Estimates, from a fitted model

For each compound: ML-estimated volume resistivity [μΩ-cm]; ML-estimated Debye temperature θ_D [kelvins]; ML-estimated energy of formation [eV/atom]
Ge1 Hf4 Si3 (P21/m) is 52, 385, -0.84
La(GeZr)2 is 80, 315, -0.87
Rh1.08Ge0.95Si0.05 is 110, 344, -0.57
N1 Sb3 is 90, 223, 0.16
Mo5SiAl2 is 72, 490, -0.34
Ga15 P1 is 31, 266, -0.07
Ba1 O6 Ru2 is 120, 312, -1.56
Er0.75Ho0.25 is 100, 186, -0.09
Co1 Lu3 is 170, 177, -0.22
Ca2Ge3Ir is 90, 294, -0.64
Au1 P1 Sr1 is 80, 260, -0.93
La21Mn8Tl7C12 is 260, 224, -0.41
Ge6 Rh6 Sr1 is 72, 370, -0.63
Ag9 As7 Mg3 Sr2 is 90, 219, -0.40
Rb(WSe)2 is 180, 156, -0.65
Cr5Ge3 is 310, 444, -0.12
Ce1 O1 is 73, 386, -3.16
S1 Sc3 is 120, 401, -1.10
Ir4La5 is 140, 156, -0.68
Co2 Rb1 Te2 is 220, 172, -0.42
Gd1 Ni1 Pr3 Sb10 Zr3 is 150, 244, -0.98
Ge4 Ho4 Ni2 Tl1 is 100, 287, -0.81
In0.9775Li0.0225 is 12, 117, -0.05
Ga1 Sc1 Sn1 is 35, 315, -0.57
Pt3N (P6322) is 56, 236, 0.25
ZrIn5Rh is 23, 237, -0.46
Ga12 Pr1 Ru4 is 150, 327, -0.42
Ca3 Ga4 Ir4 (I-43m) is 130, 247, -0.65
Cu2 P2 Sr1 is 48, 337, -0.66
Al9 Gd1 Si4 is 38, 438, -0.17
Ca5MnPt0.09Hf2.91 is 77, 205, -0.01
LaSn4.92Cd0.08 is 46, 198, -0.40